Estimates, from a fitted model

Columns: ML-estimated formation enthalpy [eV atom⁻¹]; ML-estimated Debye temperature Θ_D [K]
Cs2NaI3 | -1.7, 120
AlBr (P42/ncm) | -0.9, 210
AgTiSN | -0.9, 300
Lu2Ni2O5 (Pna21) | -2.7, 400
Co3Br | -0.16, 260
SrBr2O6 | -0.8, 260
SrBr2(H2O)2 | -1.5, 240
SrYH5 | -0.63, 440
InCo2Ru | 0.01, 310
Cr3As | -0.25, 430
SnV | -0.17, 340
GdCoO2.768S0.2 | -2.6, 400
Ir0.6298In0.0402Se2 | -0.39, 250
BrCo (Fd-3m) | -0.48, 180
SnPd2 | -0.60, 210
Ir23C6 (Fm-3m) | 0.00, 380
Ge5Pd2 | -0.27, 290
Cs1.96K0.04PbBr6 | -1.4, 110
CsCrO3 (P63mc) | -2.0, 200
YbNiGe | -0.72, 250
ZnRu2O4 | -1.3, 420
In2Bi3Se7H | -0.37, 170
Sm3Al2Au6 | -0.79, 180
GaBI6 | -0.35, 100
ZrIn3Rh3O11 | -1.8, 430
Ce3In0.25Al0.75N0.92 | -0.9, 250
YbAg6 | -0.16, 210
Pr9Nb3CdO22 | -3.4, 400
NaH2NO3 | -0.9, 320
F8FeSn3 | -2.3, 220
Cl3N | 0.09, 160
Al2C2Ca3O10 | -2.9, 620